Surrogate-model predictions

According to ML-HSE06, a single Cd atom replacing Ga and La occupying one Ga site on neighbouring sites in hexagonal GaN has a binding energy of the pair in charge state 0 of 0.33 eV.
At the surrogate HSE06 level, the nearest-neighbour pair of one Te atom in place of a host O atom and Y on the Al sublattice in alpha-Al2O3 (R-3c) shows a binding energy at E_F = the valence band's top of 0.76 eV.
According to estimated HSE06, substitutional Zr on the O sublattice beside substitutional Lu on the Zr sublattice in baddeleyite (ZrO2) (remark: shallow levels aren't counted) has a thermodynamic +5/+3 level above the valence band of 2.37 eV.
According to ML-estimated HSE06, the Ag_Si substitutional defect directly beside a single N interstitial in c-Si (remark: shallow levels aren't counted) has a ε(0/-1) referenced to the valence band edge of 0.78 eV.
At the ML-predicted HSE06 level, La replacing a Hf atom next to Si on the O site in monoclinic HfO2 (P21/c) (remark: shallow levels aren't counted) shows a transition level above valence band (+5/+3) of 2.23 eV.
At the surrogate HSE06 level, Re in place of one Al atom beside Be at an Al site in wurtzite AlN (P63mc) (remark: shallow levels aren't counted) shows a transition level above valence band (+1/0) of 2.68 eV.
At the ML-HSE06 level, a complex of Ca in place of one Ga atom and I substituting for O in monoclinic Ga2O3 shows an association energy for Ca_Ga(-1) + I_O(+1) → Ca_Ga–I_O(0) of 0.56 eV.
According to ML-predicted HSE06, a nearest-neighbor pair of zirconium in place of one gallium atom and tellurium substituting for arsenic in zinc-blende GaAs has an energy lowering upon pairing, Te_As(+1) + Zr_Ga(+1) + 2 e⁻ → Te_As–Zr_Ga(0) of -0.04 eV.
According to surrogate HSE06, an interstitial K atom as a nearest neighbour of W occupying one B site in cubic BN (remark: shallow levels aren't counted) has a ε(+3/+2) referenced to the valence band edge of 1.86 eV.
At the estimated HSE06 level, P on the O sublattice directly beside the Mg-on-Ti substitution in anatase TiO2 (I41/amd) shows a neutral binding energy of 3.94 eV.
At the ML-HSE06 level, one Li atom in an interstitial position next to a single F atom replacing O in Hf0.5Zr0.5O2 in hafnia's polar orthorhombic form, with Hf and Zr in alternate (001) planes (remark: shallow levels aren't counted) shows a ε(0/-2) referenced to the valence band edge of 5.18 eV.
At the surrogate HSE06 level, the nearest-neighbour configuration of Li at an interstitial site and a single N atom replacing O in bixbyite In2O3 shows an equilibrium binding energy at the conduction band's bottom of 0.51 eV.